These calculated values have been blurred a little, so none is exact

We ran approximate HSE06 on a Mn_Ga-P_N pair in hexagonal GaN and found that its E_bind for Mn_Ga′ + P_N× -> (Mn_Ga-P_N)′ (energy released on pairing) is 0.14 eV.

When a C_O-H_i pair in monoclinic HfO2 is calculated with approximate HSE06, the (−/3−) transition level above the valence band is 5.46 eV.

When a C_Si-C_Si pair in beta-SiC is calculated with approximate HSE06, the E_bind for C_Si× + C_Si× + h⁺ -> (C_Si-C_Si)• (energy released on pairing) is -0.05 eV.

When a C_O-Zr_Si pair in alpha-quartz SiO2 is calculated with approximate HSE06 (remark: C_O–Zr_Si(+2) may not be converged), the E_bind for C_O•• + Zr_Si× -> (C_O-Zr_Si)•• (energy released on pairing) is 0.91 eV.

When a Mg_Zr-Ta_Zr pair in baddeleyite (ZrO2) is calculated with approximate HSE06 (remark: the host may rearrange around Mg_Zr–Ta_Zr(+1)), the (+/−) transition level above the valence band is 1.2 eV.